Approximate values from a learned model (not first-principles results).

[ML-r2SCAN+rVV10] Bi (0001) in contact with Ti-terminated Ti5Si3 (0001) (remark: this method failed a lab check): work of interfacial separation per unit area = 1.72 J/m^2
[ML-r2SCAN+rVV10] TiAl (101) in contact with HfSiO4 (101) (remark: this method failed a lab check): work of interfacial separation per unit area = 1.59 J/m^2
[ML-r2SCAN+rVV10] K (110) in contact with WSi2 (110) (remark: this method failed a lab check): work of interfacial separation per unit area = 0.97 J/m^2
[ML-r2SCAN+rVV10] Hf (0001) in contact with Ti-terminated Ti5Si3 (0001) (remark: this method failed a lab check): work of interfacial separation per unit area = 3.49 J/m^2
[ML-r2SCAN+rVV10] Bi (0001) in contact with VN (001) (remark: this method failed a lab check): work of interfacial separation per unit area = 0.62 J/m^2
[ML-r2SCAN+rVV10] Cr (110) in contact with PtSi (210) (remark: this method failed a lab check): work of interfacial separation per unit area = 3.50 J/m^2
[ML-r2SCAN+rVV10] CoAl (110) in contact with tungsten carbide-type TaN (10−10) (remark: this method failed a lab check): work of interfacial separation per unit area = 2.49 J/m^2
[ML-r2SCAN+rVV10] TiN (001) in contact with Mo-terminated MoC (0001) (remark: this method failed a lab check): work of interfacial separation per unit area = 2.71 J/m^2
[ML-r2SCAN+rVV10] Bi (0001) in contact with Y2SiO5 (−111) (remark: this method failed a lab check): work of interfacial separation per unit area = 0.42 J/m^2
[ML-r2SCAN+rVV10] Be(0001) on CoO-ended PtCoO2(01−11) (delafossite structure) (remark: this method failed a lab check): work of interfacial separation per unit area = 3.12 J/m^2
[ML-r2SCAN+rVV10] TiAl (101) in contact with Ca-terminated CaTiO3 (010) (remark: this method failed a lab check): work of interfacial separation per unit area = 1.40 J/m^2
[ML-r2SCAN+rVV10] Ta(110) on Ta-ended TaN(10−11) (tungsten carbide structure) (remark: this method failed a lab check): work of interfacial separation per unit area = 4.53 J/m^2